Neural-network predictions for real and hypothetical materials (not first-principles results).

[ML-r2SCAN] interface between ZrZn and Cd2SeTe(110): energy per unit interface area = 0.08 J/m2